Estimates for ideal, clean interfaces

* P4/mmm CoPt(001) on I4/mmm TiAl3(101): surrogate r2SCAN+rVV10 work of separation W<sub>sep</sub> 4.3 J m⁻²
* PrB<sub>6</sub> (111) (Pm-3m) on a BaMoO<sub>3</sub> (111) (Pm-3m) substrate: surrogate r2SCAN+rVV10 work of separation W<sub>sep</sub> 3 J m⁻²
* P4/nmm CaHBr(001) on Pna21 MgGeN2(010): surrogate r2SCAN+rVV10 work of separation W<sub>sep</sub> 0.5 J m⁻²
* NaLuS<sub>2</sub> (0001) (R-3m) on a GdNbO<sub>4</sub> (22-1) (C2/c) substrate: surrogate r2SCAN+rVV10 work of separation W<sub>sep</sub> 0.6 J m⁻²